# Output of a DFT surrogate

When As7 Bi1 Ni3 Y6 (No. 140) is calculated with ML-DFT (r2SCAN), the Poisson's ratio σ is 0.28.
When Ge1 K3 O6 (No. 146) is calculated with ML-r²SCAN+U, the Poisson's ratio σ is 0.33.
When O20 Sn2 Ti3 Zn10 (No. 227) is calculated with ML-r²SCAN+U, the Poisson's ratio σ is 0.33.
When Gd3NiSn3Br6O28 (P1) is calculated with ML-r²SCAN+U, the Poisson's ratio σ is 0.27.
We ran ML-DFT (r2SCAN) on Fe2 Mo1 Ti3 (No. 123) and found that its Poisson's ratio σ is 0.31.
We ran ML-DFT (r2SCAN) on Ga2 Sc4 Te1 V2 (No. 65) and found that its Poisson's ratio σ is 0.26.
When MgHBO2 (C2) is calculated with ML-r²SCAN+rVV10, the Poisson's ratio σ is 0.30.
When Ag1 Cu5 Pd4 (No. 123) is calculated with ML-DFT (r2SCAN), the Poisson's ratio σ is 0.37.
We ran ML-DFT (r2SCAN) on In4 Tb1 Ti2 (No. 139) and found that its Poisson's ratio σ is 0.26.
We ran ML-r²SCAN+U on Ga1 La1 O4 (No. 14) and found that its Poisson's ratio σ is 0.33.
We ran ML-r²SCAN+rVV10 on ordered SrCd1.5Hg2.5S5 (No. 2) and found that its Poisson's ratio σ is 0.34.
We ran ML-DFT (r2SCAN) on Ca2Pt8Si (Pmm2) and found that its Poisson's ratio σ is 0.34.
When F12 Hf3 In2 O1 (No. 166) is calculated with ML-DFT (r2SCAN), the Poisson's ratio σ is 0.28.
We ran ML-DFT (r2SCAN) on ZrSc2ZnAg (Pmmm) and found that its Poisson's ratio σ is 0.31.
We ran ML-DFT (r2SCAN) on Ac2 Ce2 O7 (No. 227) and found that its Poisson's ratio σ is 0.31.
When La9Al10In2Ru6 (P4/nbm) is calculated with ML-DFT (r2SCAN), the Poisson's ratio σ is 0.28.